Crystal; Space group; Theory; Colour CIELAB (L*)
CoBiSb2; Immm; ML-r²SCAN+rVV10; 81
Ca6Be12Ag2Ge9Au; I-4m2; ML-r2SCAN; 71
Rh4Ga3Sn; I4/mmm; ML-r2SCAN; 75
CaIn4; Imma; ML-r2SCAN; 92